ML-r²SCAN predicts that BaMgGaSb2 in I-4m2 has an elastic constant (C12) of 30 GPa. ML-r²SCAN gives MnRh<sub>6</sub>Pt in P4/mmm an elastic constant (C12) of 186 GPa. ML-r²SCAN predicts that MgMnTiS<sub>4</sub> in Imma has an elastic constant (C12) of 43 GPa. ML-r²SCAN gives V<sub>2</sub>Rh<sub>3</sub>Ag in P4/mmm an elastic constant (C12) of 104 GPa. ML-r²SCAN gives MgNi<sub>2</sub>Al<sub>2</sub> in P4/mbm an elastic constant (C12) of 91 GPa. ML-r²SCAN predicts that Mg<sub>2</sub>VPd<sub>9</sub> in P4/mmm has an elastic constant (C12) of 138 GPa. ML-r²SCAN predicts that Ca<sub>2</sub>Gd<sub>3</sub>Al<sub>2</sub>Co<sub>9</sub>Ni<sub>6</sub> in P6/mmm has an elastic constant (C12) of 83 GPa. ML-r²SCAN predicts that SrMn2PtTe6 in P-3m1 has an elastic constant (C12) of 30 GPa.